ML estimates for possibly hypothetical materials.

[ML-r²SCAN] EuPdGa2 in Cmcm: K/μ = 2.61
[ML-r²SCAN] ScV2Cd in P4/mmm: R(450 nm) = 51.7 %
[ML-r2SCAN+rVV10] Cs3Y2Sb3S9 in P3m1, at 300 K: anharmonic phonon line width in % of frequency (heat-capacity-weighted average) = 3.56
[ML-r2SCAN with spin–orbit coupling] K2Rb2Cd3H8O9 in P2_1: spin-splitting parameter α of the conduction band = 0.0606 eV Å
[ML-r²SCAN] Ti12Zn2Fe3Co3 in P4/mmm: shear wave velocity = 3.33 km/s
[ML-r2SCAN+U] Mg3CoCu2O7 in P6_3/mmc: Young modulus = 188 GPa
[ML-r²SCAN] Ni2ScSe3 in C2/m: elastic modulus c11 = 98 GPa
[ML-r2SCAN+rVV10] Ba3P14(010)/AlAs(110) interface: minimum distance across the interface d_min = 2.35 Å
[ML-r2SCAN+rVV10 with HSE06 band edges] SrGa4(103)/SnO2(101) stack, fit 2 (remark: this method failed a lab check): p-type Schottky barrier = 3.06 eV
[ML-r²SCAN] Ba2HfTi2Ga4Ir2 in C2/m: lightness in the CIE L*a*b* color space = 75.4
[ML-r²SCAN] CaMg5Ni8B3 in Cmm2: σ_abs/V for a small spherical nanoparticle in water at λ = 400–700 nm = 21.6 μm²/μm³
[ML-r2SCAN+rVV10] GdAuS2 in R-3m: characteristic Debye temperature Θ = 164 K
[ML-HSE] CsPu2Sn3Pb3O18 in C2/m: optical anisotropy Δn = 0.153
[ML-r²SCAN] SrLaPtGe3 in Fmmm: wavelength of the reflectance dip = 509 nm
[ML-HSE] Rb3Sb in P6_3/mmc, interstitial H atom (remark: further charges may be stable): (0/+) defect level below the bottom of the conduction band = 0.05 eV
[ML-r²SCAN] Ba3PtAu in Cmmm: unscreened plasma energy of the conduction electrons = 2.23 eV
[ML-r²SCAN] ErRh3Si2 in Imma: ρλ along the worst axis = 70 ×10⁻¹⁶ Ω m²
[ML-r2SCAN shifted to the HSE06 gap] PtGaTaO6 in P4_2nm: RI at 589 nm (polarization ⊥ c) = 2.37
[ML-r2SCAN+U] Sc2VO5 in Pna2_1, at 300 K: frequency ω at which the normalized cumulative κL reaches 90% = 250 cm^-1
[ML-r²SCAN] Sr2Zn3Ga2 in C2/m: ε2^inter(2 eV) = 16.0
[ML-r2SCAN+rVV10] Al(111)/WO2(100) (tugarinovite structure): film–substrate separation = 1.72 Å
[ML-r²SCAN] Cu2Fe2Ga in Immm: root mean square (RMS) electron velocity on the Fermi surface = 5.95 ×10⁵ m/s
[ML-r2SCAN+rVV10] Ni3S2(10-11)/Nb3Te4(10-10) interface: ΔΦ (Ni3S2 relative to Nb3Te4) = 1.14 eV
[ML-r²SCAN] ZrPTe in Immm: ε2^inter(1.5 eV) = 10.5